| Formula | Symmetry | Case | Functional | Result |
|---|---|---|---|---|
| Th₁₀Mg₆GaAg₄Bi₃ | R-3, No. 148 | - | ML-DFT-r2SCAN | predicted energy gap 0.00 eV |
| Cs₄Cd₂Ga₄Te₃W₂ | I4mm, No. 107 | (110) facet | ML-r2SCAN+rVV10 | E_vac − E_F 2.74 eV |